{"compound": "tetragonal BiOF(001) deposited on cubic AgBr(100)", "method": "ML-r²SCAN+rVV10 with HSE06 band edges", "valence offset (film less substrate) [eV]": -2.1}